Machine-learning estimates, not calculations

When the Y_Hf-Li_Hf associate in monoclinic hafnia (P2_1/c, monoclinic) is calculated with ML-HSE06, the Eb for (Li_Hf–Y_Hf)^4- formed from Li_Hf^3- + Y_Hf^- (> 0 is attractive) is -0.45 eV.

When the Mn_Al-C_O associate in sapphire (aluminum oxide) is calculated with ML-estimated HSE06, the Eb for (C_O–Mn_Al)^0 formed from C_O^0 + Mn_Al^0 (> 0 is attractive) is 1.58 eV.

When the Ti_Si-S_Si associate in 4H-silicon carbide is calculated with ML-estimated HSE06, the Eb for neutral defects (> 0 is attractive) is 0.53 eV.